Surrogate-model predictions

When diffusion of interstitial titanium in wurtzite aluminum nitride (q=+3) is calculated with ML-estimated DFT (r2SCAN), the migration barrier is 2.13 eV.

When vacancy-mediated cadmium diffusion on the gallium sublattice in β-gallium oxide (q=-3) is calculated with estimated DFT (r2SCAN), the migration barrier is 2.01 eV.